{"compound": "film of P6/mmm MgB₂(0001) on P-3m1 Ba₅Nb₄O₁₅(0001)", "method": "ML-r2SCAN+rVV10 with HSE06 band edges", "remark": "this method failed a lab check", "n-type Schottky barrier [eV]": 1.37}
{"compound": "PSO₆", "space_group": "P2₁", "method": "ML-r2SCAN", "remark": "without LO-TO splitting", "highest optical phonon frequency at Γ [cm^-1]": 1443}
{"compound": "Zn₂Ga₃SnF₁₇", "space_group": "P-1", "method": "ML-r2SCAN", "hole effective mass mp* [mₑ]": 7.4}
{"compound": "amorphous Hf78In22 oxynitride with 16% N", "method": "ML-r2SCAN+rVV10", "remark": "a learned potential made the glass", "elastic modulus [GPa]": 143}
{"compound": "NaZn₄Fe₂H₁₃", "space_group": "P6₃/mmc", "method": "ML-r2SCAN", "hole effective mass mp* [mₑ]": 9.6}
{"compound": "AlGa2N3", "space_group": "Cmc21", "system": "Mg on Al's site", "method": "ML-DD-RSH-CAM", "remark": "further charges may be stable", "acceptor level (0/-) above Ev [eV]": 0.97}
{"compound": "BeGeAsP", "space_group": "Cc", "method": "ML-r2SCAN+rVV10", "isotopically pure average lattice thermal conductivity at room temperature (r2SCAN, BTE) [W/(m·K)]": 53}
{"compound": "ThAg2N2", "space_group": "P4/nmm", "method": "ML-r2SCAN", "estimated bandgap [eV]": 0.14}
{"compound": "MgAl₃SnN₅ (0 0 1)", "space_group": "P2₁", "method": "ML-r2SCAN", "E_surf [J/m2]": 2.01}
{"compound": "Hf₄TiHg₂", "space_group": "C2/m", "method": "ML-r2SCAN", "free-carrier plasma frequency [eV]": 2.69}
{"compound": "Zn₂SiO₄ (zinc silicate)", "space_group": "I-42d", "system": "phosphorus replacing silicon", "method": "ML-HSE06", "remark": "further charges may be stable", "acceptor level (0/-) above Ev [eV]": 5.03}
{"compound": "Ti₃Ag₄PdAu₄O₁₆", "space_group": "C2/m", "method": "ML-HSE06", "estimated bandgap [eV]": 1.68}